Estimated by a model fitted to DFT

Within surrogate r2SCAN+rVV10, V(110) in contact with TiSi-ended Mn5Si3-structured Ti$_{5}$Si$_{3}$(0001) (remark: this method has passed no lab check, and failed one on pairs that react) is found to have an ideal work of separation of 4.47 J/m2.
Within surrogate r2SCAN+rVV10, AgMg(110) in contact with tugarinovite-structured MoO$_{2}$(010) (remark: this method has passed no lab check, and failed one on pairs that react) is found to have an ideal work of separation of 1.87 J/m2.
Within surrogate r2SCAN+rVV10, TiB(001) [Pnma]/GaO$_{2}$H(100) [Pnma] (remark: this method failed a lab check: work of separation) is found to have an ideal work of separation of 1.45 J/m2.
TiSe(10$\bar{1}$0) [P6$_{3}$/mmc]/LaPt$_{2}$(111) [Fd$\bar{3}$m] was studied in surrogate r2SCAN+rVV10, where its ideal work of separation equals 1.78 J/m2.
Pnma PdGe(101) on P63/mmc Ru2B3(10-12) was studied in surrogate r2SCAN+rVV10, where its ideal work of separation equals 3.06 J/m2.
Within surrogate r2SCAN+rVV10, Nb$_{5}$Se$_{4}$(110) [I4/m]/K(110) [Im$\bar{3}$m] is found to have an ideal work of separation of 0.63 J/m2.
Pnma HfSi(001) on C2/c Ta2O5(110) was studied in surrogate r2SCAN+rVV10 (remark: this method failed a lab check: work of separation), where its ideal work of separation equals 1.61 J/m2.
Within surrogate r2SCAN+rVV10, ZnS(110) [F$\bar{4}$3m]/MoTe$_{2}$(0001) [P6$_{3}$/mmc] is found to have an ideal work of separation of 0.27 J/m2.
Within surrogate r2SCAN+rVV10, Bi$_{4}$Se$_{3}$(0001) [R$\bar{3}$m]/MnAs(10$\bar{1}$0) [P6$_{3}$/mmc] is found to have an ideal work of separation of 0.54 J/m2.
Within surrogate r2SCAN+rVV10, Fm-3m TbN(100) on P-3m1 BaMg2Bi2(0001) is found to have an ideal work of separation of 0.94 J/m2.
Within surrogate r2SCAN+rVV10, HoTl(100) [Pm$\bar{3}$m]/BAs(110) [F$\bar{4}$3m] (remark: this method failed a lab check: work of separation) is found to have an ideal work of separation of 2.59 J/m2.
C2/m CuAl(11-2) on Cmcm ScSi(111) was studied in surrogate r2SCAN+rVV10, where its ideal work of separation equals 2.45 J/m2.